Estimates for ideal, clean interfaces

At the ML-r²SCAN+rVV10 level, CaMg2N2(0001) with a Nb3S4(10-10) overlayer (remark: this method failed a lab check: work of separation) shows a work of separation W_sep of 1.68 J m⁻².

At the ML-r²SCAN+rVV10 level, IrGe4(0001) with a FePt(101) overlayer shows a work of separation W_sep of 2.79 J m⁻².

According to ML-r²SCAN+rVV10, CuAl2(101) with a Gd2BiO2(001) overlayer has a work of separation W_sep of 2.01 J m⁻².

At the ML-r²SCAN+rVV10 level, InNbO4(010) with a Ni2B(110) overlayer (remark: this method failed a lab check: work of separation) shows a work of separation W_sep of 1.87 J m⁻².

At the ML-r²SCAN+rVV10 level, the TiAl(101)/Mo-ended Mo2B(001) (CuAl2 type) interface (remark: this method has passed no lab check, and failed one on pairs that react) shows a work of separation W_sep of 4.58 J m⁻².

According to ML-r²SCAN+rVV10, Fm-3m LaMg3(111) on Fm-3m LaTe(100) has a work of separation W_sep of 1.08 J m⁻².

At the ML-r²SCAN+rVV10 level, Lu(0001) with a TmMg(100) overlayer shows a work of separation W_sep of 2.39 J m⁻².

At the ML-r²SCAN+rVV10 level, C2/c Li3TaO4(001) on P63/mmc InGaO3(11-20) shows a work of separation W_sep of 1.48 J m⁻².

According to ML-r²SCAN+rVV10, Bi2O3(010) with a PdCoO2(01-15) overlayer (remark: this method failed a lab check: work of separation) has a work of separation W_sep of 1.16 J m⁻².

According to ML-r²SCAN+rVV10, LaNi2(100) with a NbTe2(10-1) overlayer has a work of separation W_sep of 1.82 J m⁻².

At the ML-r²SCAN+rVV10 level, BaMg2P2(0001) with a TiGa3(112) overlayer (remark: this method failed a lab check: work of separation) shows a work of separation W_sep of 1.19 J m⁻².

According to ML-r²SCAN+rVV10, Ni3B(010) with a NiTe2(0001) overlayer has a work of separation W_sep of 2.78 J m⁻².

According to ML-r²SCAN+rVV10, monoclinic HfZrO4(001) [ferroelectric hafnia (100)] with a ZnAl2S4(100) overlayer has a work of separation W_sep of 0.95 J m⁻².

According to ML-r²SCAN+rVV10, Ti(10-10) with a V2AlC(0001) overlayer has a work of separation W_sep of 4.92 J m⁻².

At the ML-r²SCAN+rVV10 level, CaHCl(001) with a ZrPtGe(001) overlayer (remark: this method failed a lab check: work of separation) shows a work of separation W_sep of 0.49 J m⁻².

According to ML-r²SCAN+rVV10, TaO2(100) with a PaIr3(100) overlayer has a work of separation W_sep of 2.3 J m⁻².

According to ML-r²SCAN+rVV10, CuScO2(10-10) with an InGaO3(0001) overlayer has a work of separation W_sep of 1.71 J m⁻².

According to ML-r²SCAN+rVV10, MgO2H2(0001) with a Zn2V2O7(110) overlayer has a work of separation W_sep of 0.5 J m⁻².

According to ML-r²SCAN+rVV10, ZnSnO3(11-20) with a Cu(100) overlayer (remark: this method failed a lab check: work of separation) has a work of separation W_sep of 1.72 J m⁻².

According to ML-r²SCAN+rVV10, Pd2B(010) with an ErAs(100) overlayer has a work of separation W_sep of 1.78 J m⁻².

At the ML-r²SCAN+rVV10 level, Zr(10-10) with a LaNi2(110) overlayer shows a work of separation W_sep of 3.08 J m⁻².

According to ML-r²SCAN+rVV10, Ga2Te5(121) with a SrNb4O6(001) overlayer (remark: this method failed a lab check: work of separation) has a work of separation W_sep of 1.16 J m⁻².

According to ML-r²SCAN+rVV10, LaRh(010) with a Fe2B(211) overlayer has a work of separation W_sep of 2.46 J m⁻².

At the ML-r²SCAN+rVV10 level, P42/mnm Ti2N(111) on R-3m NaInSe2(10-14) (remark: this method failed a lab check: work of separation) shows a work of separation W_sep of 2.13 J m⁻².

According to ML-r²SCAN+rVV10, Fm-3m Co2FeAl(100) on Fm-3m ThP(100) has a work of separation W_sep of 3.76 J m⁻².

According to ML-r²SCAN+rVV10, Fm-3m Co2FeAl(110) on Ia-3 Sc2O3(110) (remark: this method failed a lab check: work of separation) has a work of separation W_sep of 1.09 J m⁻².

At the ML-r²SCAN+rVV10 level, Sb2Te(0001) with an YMg(100) overlayer shows a work of separation W_sep of 2.85 J m⁻².

According to ML-r²SCAN+rVV10, ZrSi2(021) with a V6Si5(011) overlayer has a work of separation W_sep of 2.8 J m⁻².

According to ML-r²SCAN+rVV10, Y3TaO7(110) with a Na2O(111) overlayer has a work of separation W_sep of 0.95 J m⁻².

At the ML-r²SCAN+rVV10 level, CoGa(110) with a Ga(111) overlayer shows a work of separation W_sep of 2.26 J m⁻².

At the ML-r²SCAN+rVV10 level, Ba3SnO(111) with a Pt2Si3(0001) overlayer shows a work of separation W_sep of 2.3 J m⁻².

According to ML-r²SCAN+rVV10, NaI(100) with a NdAlO3(10-11) overlayer has a work of separation W_sep of 0.42 J m⁻².